Machine-learning estimates (not first-principles results).

Within ML-HSE06 + spin-orbit coupling, InAs0.0625P0.9375/In0.8125Al0.1875P on GaAs(110) (remark: this method failed a lab check) is found to have a band offset VBM(InAs0.0625P0.9375) − VBM(In0.8125Al0.1875P) of 0.23 eV.

Hf1 Nb1 Rh6 in Cmcm was studied in ML-r2SCAN meta-GGA, where its bulk modulus B equals 256 GPa.